Estimates, from a fitted model

Columns: ML-estimated polycrystalline bulk modulus [gigapascals]; ML-estimated coefficient of thermal expansion [10⁻⁶ K⁻¹]; ML-estimated thermal conductivity k [W/mK]
Fe₂K₃Cl₉ = 18.7, 29.8, 1.3
ZnKP₃O₉ = 36.1, 15.9, 1.7
CaLiAs (#216) = 45.9, 17.0, 5.1
I4/mmm Dy2FeO2 = 126, 11.1, 3.4
Ru₄Cd (#194) = 223, 8.5, 24
Mn₁₀CaO₁₅ = 183, 10.2, 3.5
V2In2MoH2O11 = 76, 10.7, 1.8
SiNi2S3.97O0.03 = 86, 13.3, 2.9